Estimated by a model fitted to DFT

| compound | method | remark | work of separation [J/m²] |
|---|---|---|---|
| cubic ScAl$_{3}$ (110) on rhombohedral KTbS$_{2}$ (10-14) | ML-estimated r2SCAN+rVV10 | this method failed a lab check: work of separation | 1.2 |
| cubic SiGe (110) on cubic K$_{2}$O (111) | ML-estimated r2SCAN+rVV10 | - | 0.5 |
| Fm-3m Rh(111) on Pnma YCuS2(001) | ML-estimated r2SCAN+rVV10 | this method failed a lab check: work of separation | 1.1 |
| rhombohedral PtCoO$_{2}$ (0001) on tetragonal In (101) | ML-estimated r2SCAN+rVV10 | - | 4.2 |
| tetragonal CoPt (001) on hexagonal NdGa$_{2}$ (0001) | ML-estimated r2SCAN+rVV10 | - | 4 |
| tetragonal CaZnF$_{4}$ (001) on orthorhombic BiGaO$_{3}$ (001) | ML-estimated r2SCAN+rVV10 | - | 1.1 |
| P4/mmm MnGa(001) on P-3m1 CaMg2As2(0001) | ML-estimated r2SCAN+rVV10 | this method failed a lab check: work of separation | 1.5 |
| Pnma Nb2C(100) on Im-3m Na(100) | ML-estimated r2SCAN+rVV10 | - | 1.2 |
| orthorhombic Ta$_{3}$N$_{5}$ (001) on orthorhombic AlGaN$_{2}$ (010) [wurtzite (10-10)] | ML-estimated r2SCAN+rVV10 | - | 1.8 |
| Pm-3m MgPd(110) on P212121 Ag2SiO3(011) | ML-estimated r2SCAN+rVV10 | this method failed a lab check: work of separation | 2.2 |
| C2/c GdNbO4(110) on P-3m1 Pr2O2S(01-11) | ML-estimated r2SCAN+rVV10 | - | 1.1 |
| hexagonal Pt$_{2}$B (10-10) on trigonal Mg$_{4}$Nb$_{2}$O$_{9}$ (0001) | ML-estimated r2SCAN+rVV10 | this method failed a lab check: work of separation | 0.9 |
| cubic AgBr (100) on cubic CaS (100) | ML-estimated r2SCAN+rVV10 | - | 1 |
| hexagonal AlB$_{2}$ (10-11) on cubic ZnTe (110) | ML-estimated r2SCAN+rVV10 | this method failed a lab check: work of separation | 0.5 |
| rhombohedral LaCuO$_{3}$ (10-14) on cubic K$_{2}$Se (110) | ML-estimated r2SCAN+rVV10 | this method failed a lab check: work of separation | 1 |
| hexagonal YbSi$_{2}$ (10-11) on orthorhombic BiTi$_{8}$O$_{7}$ (010) | ML-estimated r2SCAN+rVV10 | - | 1.5 |
| cubic Ir (110) on hexagonal CdS (10-10) | ML-estimated r2SCAN+rVV10 | this method failed a lab check: work of separation | 1.9 |
| quartz-type GeO$_{2}$ (0001) with a CoAl (110) overlayer | ML-estimated r2SCAN+rVV10 | this method failed a lab check: a work of adhesion's change between two substrates | 0.4 |
| hexagonal Hf (10-11) on tetragonal AgAlTe$_{2}$ (103) | ML-estimated r2SCAN+rVV10 | this method failed a lab check: work of separation | 2.3 |
| cubic ZrW$_{2}$ (110) on orthorhombic RuAs$_{2}$ (010) | ML-estimated r2SCAN+rVV10 | this method failed a lab check: work of separation | 3.9 |
| hexagonal Ti$_{2}$InN (10-10) on hexagonal Nb$_{2}$AlC (10-10) | ML-estimated r2SCAN+rVV10 | - | 4.2 |
| hexagonal CrSi$_{2}$ (10-10) on tetragonal Ca$_{4}$P$_{2}$O (001) | ML-estimated r2SCAN+rVV10 | - | 1.6 |
| tetragonal Nb$_{4}$N$_{5}$ (100) on tetragonal SnO$_{2}$ (110) | ML-estimated r2SCAN+rVV10 | this method failed a lab check: work of separation | 2.2 |
| cubic ThGe (100) on rhombohedral Ti$_{8}$C$_{5}$ (0001) | ML-estimated r2SCAN+rVV10 | - | 3 |
| tetragonal Mo$_{5}$Ge$_{3}$ (101) on hexagonal SrAg$_{5}$ (10-10) | ML-estimated r2SCAN+rVV10 | - | 2.1 |
| Ta-terminated Ta$_{2}$B (001) with a Ta (110) overlayer | ML-estimated r2SCAN+rVV10 | this method has passed no lab check, and failed one on pairs that react | 5 |
| cubic HfMo$_{2}$ (110) on tetragonal Mo$_{3}$B$_{2}$ (110) | ML-estimated r2SCAN+rVV10 | - | 5.8 |
| tetragonal Hf$_{3}$Ge$_{2}$ (100) on orthorhombic GeS (001) | ML-estimated r2SCAN+rVV10 | this method failed a lab check: work of separation | 3 |
| tetragonal TiSb$_{2}$ (101) on cubic ScAuSn (110) | ML-estimated r2SCAN+rVV10 | this method failed a lab check: work of separation | 1.9 |
| cubic Li$_{3}$NbO$_{4}$ (110) on tetragonal Cu$_{2}$CdGeTe$_{4}$ (110) | ML-estimated r2SCAN+rVV10 | - | 1 |
| P4/nmm NdOBr(001) on I-42d CuInSe2(110) | ML-estimated r2SCAN+rVV10 | - | 0.2 |
| WC-terminated W$_{2}$C (110) with a Ru (0001) overlayer | ML-estimated r2SCAN+rVV10 | this method has passed no lab check, and failed one on pairs that react | 4.9 |